# Surrogate-model predictions for real and hypothetical materials (not calculations)

## amorphous Ge11In12Sn3Te74
ML-r2SCAN with HSE06's shift results
remark: a learned potential made the glass; this method failed a lab check
predicted Tauc gap: 0.55 eV

## C10H16O4 (space group P21), N on H's site, in the growth that favours it most
ML-r2SCAN with HSE06 band edges results
remark: further charges may be stable
formation energy with Fermi level in mid gap: 1.37 eV

## B12P8Au4Se7S (space group I-4m2, tetragonal), (001) surface plane
ML-r2SCAN results
surface energy: 0.72 J/m²

## iodine in platinum at 650 K
ML-r2SCAN results
free energy of segregation to grain boundaries: -1.01 eV

## In3GaO6 (space group Ia-3, cubic), platinum atom occupying a gallium lattice site (Pt_Ga)
ML-HSE06 results
remark: further charges may be stable
transition level above valence band (0/-1): 2.96 eV

## IrSn2 contact on silicon(110), with Pd segregated at the interface
ML-r2SCAN results
interface energy: 0.38 J/m²

## magnesium diboride contact on silicon(110)
ML-r2SCAN with HSE06 band edges results
remark: this method failed a lab check
electron barrier: 0.55 eV

## amorphous zirconia covered by Cr3Ta
ML-r2SCAN results
remark: a learned potential made the glass; this method failed a lab check
effective work function: 4.04 eV

## Ca2PdNiAs2 (space group Pmmn, orthorhombic), (010) surface plane
ML-r2SCAN results
work function: 2.88 eV

## PrCuBi2 (space group P4/nmm, tetragonal), (113) surface plane
ML-r2SCAN+rVV10 results
work function: 4.00 eV

## TaPt2 contact on AlGaN2(0001)
ML-r2SCAN with HSE06 band edges results
remark: this method failed a lab check
electron barrier: 1.54 eV

## GaZrSbO6 (space group P-31m)
ML-r2SCAN+rVV10 results
predicted band gap: 3.52 eV

## BaAl2O4 (barium aluminate) (space group R3c, rhombohedral)
ML-HSE06 results
electronic permittivity: 2.69

## Pd2BiTe2 bilayer
ML-r2SCAN+rVV10 results
remark: this method failed a lab check
work of separation: 0.599 J/m²

## C2H18N18 (space group P-1, triclinic), (001) surface plane, from the bulk band edges
ML-r2SCAN results
ionization potential: 6.16 eV

## W2Ti contact on diamond(100)
ML-r2SCAN with HSE06 band edges results
remark: this method failed a lab check
electron barrier: 3.96 eV